Estimated by a model fitted to DFT

We ran estimated HSE06 on a nearest-neighbor pair of a manganese atom at an interstitial site and aluminum at a silicon site in diamond cubic Si and found that its Fermi-level-dependent binding energy at the valence band's top is 1.2 eV. We ran estimated HSE06 on the nearest-neighbour pair of an extra F atom between lattice sites and Ba substituting for Zr in monoclinic ZrO2 and found that its complex binding energy, Ba_Zr(-2) + F_i(-1) → Ba_Zr–F_i(-3) is 0.47 eV. We ran ML-predicted HSE06 on a V_In vacancy beside boron at a gallium site in crystalline InGaZnO4, with Ga and Zn ordered in rows (remark: shallow levels aren't counted) and found that its thermodynamic +1/0 level above the valence band is 0.66 eV. We ran ML-estimated HSE06 on vacancy-mediated lanthanum diffusion in YOF (R-3m) (rhombohedral, on Y's site, paired with a vacancy of Y, charge -3) and found that its rate-limiting migration barrier is 3.09 eV. We ran ML-predicted HSE06 on the +4 state of W atom at an interstitial site in InGaAs2 (ordered zinc-blende) and found that its migration barrier is 1.36 eV. When the Au_Ge-Cu_i complex in diamond-cubic Ge is calculated with ML-predicted HSE06, the neutral-state association energy is 1.2 eV. When N on O's site next to Zr on Ge's site in rutile GeO2 (P42/mnm) is calculated with ML-HSE06 (remark: shallow levels aren't counted), the +5/+3 charge-state transition energy above the VBM is 0.34 eV. When the first-neighbour pair formed by a single La atom replacing Al and Ta occupying one Al site in wurtzite AlN (P63mc) is calculated with estimated HSE06, the binding energy for La_Al(0) + Ta_Al(+1) → La_Al–Ta_Al(+1) is 0.32 eV. We ran ML-r2SCAN on the Ni interstitial with charge +1 in 3C-SiC and found that its migration enthalpy is 1.66 eV. We ran ML-estimated HSE06 on the nearest-neighbour pair of one Na atom in place of a host Y atom and Na substituting for Y in cubic Y2O3 (Ia-3) (remark: shallow levels aren't counted) and found that its E_C − ε(-2/-3) is 3.86 eV. We ran estimated r2SCAN on the +4 state of the Se interstitial in wurtzite ZnO and found that its migration barrier is 1.34 eV. We ran ML-HSE06 on a single Re atom replacing Mo directly beside one Ga atom in place of a host Mo atom in molybdenite (MoS2) (P63/mmc) (remark: shallow levels aren't counted) and found that its ε(-1/-2) − E_V is 0.89 eV. We ran estimated r2SCAN on interstitially diffusing As, q = +1 in C (diamond-cubic) and found that its kinetic barrier to long-range diffusion is 4.29 eV. When a Se_As substitution next to a Si_Ga substitution in zinc-blende GaAs (F-43m) is calculated with ML-estimated HSE06 (remark: shallow levels aren't counted), the ε(+2/0) measured down from the conduction band edge is 0.24 eV. We ran surrogate r2SCAN on Be migration by the vacancy mechanism in TiSi2 (Fddd) (C54, on Ti's site, paired with a vacancy of Ti) and found that its hopping barrier for long-range diffusion is 3.37 eV. When the first-neighbour pair formed by the In vacancy and one Fe atom in place of a host In atom in bixbyite In2O3 (Ia-3) is calculated with ML-HSE06 (remark: shallow levels aren't counted), the ε(+1/0) above the valence band maximum is 0.94 eV. We ran ML-HSE06 on the Ba_Ga-Sr_Ga complex in wurtzite GaN (P63mc) and found that its binding energy (positive if they attract) (between neutral defects) is 0.79 eV. We ran ML-HSE06 on the Cr_i-O_i pair in SiGe, ordered as zinc blende (the real alloy is random) and found that its energy gain upon Cr_i(+1) + O_i(0) → Cr_i–O_i(+1) is 0.5 eV. We ran ML-HSE06 on Al on Hf's site next to Sr on Hf's site in HfO2 (Pca21) and found that its equilibrium binding energy at the conduction band's bottom is 0.11 eV. We ran ML-HSE06 on a complex of an interstitial Fe atom and a single Na atom replacing Sn at nearest-neighbour separation in alpha-SnO and found that its Fermi-level-dependent binding energy at the valence band's top is 0.9 eV. We ran ML-predicted HSE06 on Sn(Ga) diffusing via V(Ga) carrying total charge -1 in GaSb (F-43m) (zinc-blende) and found that its kinetic barrier to long-range diffusion is 1.7 eV. When palladium migration by the vacancy mechanism in NiSi2 (Fm-3m) (fluorite-type, on Si's site, paired with a vacancy of Si) is calculated with ML-predicted r2SCAN, the activation energy for migration is 1.69 eV. When a B interstitial beside Ta at a B site in cubic BN is calculated with ML-estimated HSE06 (remark: shallow levels aren't counted), the transition level above valence band (+1/0) is 3.46 eV. We ran ML-estimated r2SCAN on interstitial Ta atoms carrying total charge +2 in zinc-blende GaP and found that its migration energy is 1.69 eV. When the +2 state of Te atom at an interstitial site in β-Ga2O3 is calculated with ML-HSE06, the hopping barrier for long-range diffusion is 0.78 eV. We ran ML-HSE06 on the P-on-Al substitution in the first coordination shell of Li on the Al sublattice in alpha-Al2O3 (remark: shallow levels aren't counted) and found that its ε(+2/+1) − E_V is 0.59 eV. When Mg on Si's site next to interstitial Be in α-quartz SiO2 is calculated with ML-predicted HSE06 (remark: shallow levels aren't counted), the charge transition level (+1/0) below the conduction band minimum is 5.06 eV. When Pd atom at an interstitial site [+2] in bixbyite Sc2O3 is calculated with ML-r2SCAN, the rate-limiting migration barrier is 1.89 eV. We ran estimated HSE06 on the nearest-neighbour configuration of a single Ta atom replacing Hf and a single Fe atom replacing Zr in Hf0.5Zr0.5O2 in hafnia's polar orthorhombic form, with Hf and Zr in alternate (001) planes (remark: shallow levels aren't counted) and found that its transition level above valence band (-2/-3) is 5.21 eV. When a complex of a La atom occupying a Sn site and Zn replacing a Sn atom in rutile SnO2 is calculated with estimated HSE06, the pair binding energy at total charge -1 is 1.03 eV. We ran estimated r2SCAN on Nb on C moving with a neighbouring V_C in TaC (rock-salt) and found that its diffusion barrier is 4.57 eV. When a Ni interstitial beside C substituting for B in c-BAs is calculated with ML-predicted HSE06, the charge-neutral pair binding energy is 0.33 eV.